Formula & Symmetry & Theory & Figure of merit ρ0λ [×10⁻¹⁶ Ω m²] \\
\hline
RhCu₅In₂ & P3̄m1, no. 164 & ML-r2SCAN & 10.6 \\